# Values estimated by a neural network for materials that may not exist (not simulated directly)

- Sb2Si3O9 (space group P63/m): ML-r²SCAN+rVV10 conduction-band effective mass 1.32 m0
- amorphous Ta39Ni33Hf28 oxide: ML-r²SCAN+rVV10 (remark: a learned potential made the glass) volumetric mass density 8.01 g/cc
- Al3Sc/amorphous Al2O3 stack: ML-DFT-r2SCAN (remark: a learned potential made the glass; this method failed a lab check) effective gate work function φm,eff 3.69 eV
- AgInW2O8 (space group P2/c), V on In's site, in the growth that favours it most: ML-r²SCAN with HSE06 band edges (remark: further charges may be stable) formation energy (EF = Eg/2) 1.34 eV
- 1L PtSe2 supported on ZrSiTe: ML-r²SCAN+rVV10 with HSE06 band edges (remark: this method failed a lab check) Schottky barrier height for electrons 0.95 eV
- Ti2Al (space group P42/mnm), neutral Al vacancy, Al-rich: ML-DFT-r2SCAN E_form 3.29 eV
- Hf2Si on Ge(111): ML-DFT-r2SCAN γ_int 0.80 J/m2
- (100) NiGaMo2O8 surface (space group P1): ML-r²SCAN+U specific surface energy 0.79 J/m2
- amorphous Si86B14 oxynitride with 11% N: ML-DFT-r2SCAN (remark: a learned potential made the glass) static relative permittivity 4.05
- (010) Zn2N2S6 surface (space group C2/m), from the bulk band edges: ML-DFT-HSE06 ionization potential (IP) 6.34 eV
- tetragonal CuGaS2 (101) with a tetragonal ZrO2 (101) overlayer: ML-r²SCAN+rVV10 with HSE06 band edges valence band offset ΔEv (positive if lower in CuGaS2) -3.05 eV
- amorphous H36C32Si23N9 at 2.404 g/cm³: ML-r²SCAN+rVV10 (remark: a learned potential made the glass) Young's modulus E 180 GPa
- amorphous SiO2–HfO2 dielectric stack incorporating a layer of Pb–P–O with cation fractions of 75% Pb and 25% P: ML-DFT-r2SCAN (remark: a learned potential made the glass; this method failed a lab check; the HfO2 is largely crystalline) Vth shift -0.856 V
- In2WN4 (space group I-43m): ML-r²SCAN+D4 compression modulus 123 GPa
- interface between Cu and BeTe (001): ML-DFT-r2SCAN γ_int 1.23 J/m2
- amorphous Te0.65Al0.3Y0.05O1.82: ML-DFT-r2SCAN (remark: a learned potential made the glass) predicted electronic gap counting tail states 2.60 eV
- Rb2ZnSbF9 (space group P63/mmc): ML-r²SCAN+U and HSE06 static εr 6.21
- interface between WRh3 and AlN (000-1): ML-r²SCAN with HSE06 band edges (remark: this method failed a lab check) Schottky barrier height for electrons 2.64 eV
- (101) ordered Pt2Hg0.5Cd0.5B surface (space group I-42m): ML-DFT-r2SCAN specific surface energy 1.05 J/m2
- amorphous Zn0.78In0.13Ga0.09Ox: ML-r²SCAN+rVV10 (remark: a learned potential made the glass) volumetric mass density 5.73 g/cc
- amorphous N34Mg32Sn19W15 oxide: ML-r²SCAN+rVV10 (remark: a learned potential made the glass) formation energy per atom (E_form) -2.11 eV/atom
- ScRhO (space group P2/m): ML-DFT-r2SCAN predicted VBM–CBM gap 0.00 eV
- Tl3UNp2Se6 (space group C2/m): ML-r²SCAN+rVV10 valence-band hole effective mass 2.37 m0
- tetragonal SrZnF4 (101)/cubic CdSe (110) interface, lattice match 2: ML-r²SCAN+rVV10 (remark: this method failed a lab check) ideal work of separation 0.73 J/m2
- amorphous Ca0.54Si0.4B0.06O1.43: ML-DFT-r2SCAN (remark: a learned potential made the glass) static relative permittivity 9.2
- Rh(111) on NaTaO3(001) (orthorhombic perovskite structure): ML-r²SCAN+rVV10 with HSE06 band edges Schottky barrier height for electrons 0.68 eV
- Sr2SnGeSe4 (space group P2/m), (10-1) surface: ML-r²SCAN+rVV10 specific surface energy 0.38 J/m2
- (10-17) Ti4As2C3 surface (space group R-3m): ML-DFT-r2SCAN specific surface energy 1.15 J/m2
- InxAl1−xAs (x = 0.25)/InxAl1−xAs (x = 0.8125) heterostructure, (001) orientation, at the in-plane lattice constant of In0.375Al0.625As: ML-HSE06 + spin-orbit coupling (remark: this method failed a lab check) conduction band offset ΔEc (positive if lower in In0.25Al0.75As) -0.73 eV
- (011) ordered Sn0.75Si0.25O2 surface (space group Immm), from the bulk band edges: ML-DFT-HSE06 ionization potential (IP) 9.05 eV
- CoAl (110)/Pd2Si (10−11) interface: ML-r²SCAN+rVV10 (remark: this method failed a lab check) ideal work of separation 2.97 J/m2
- monolayer SnSe2 on Co(0001): ML-r²SCAN+rVV10 rigid work of separation 3.30 J/m2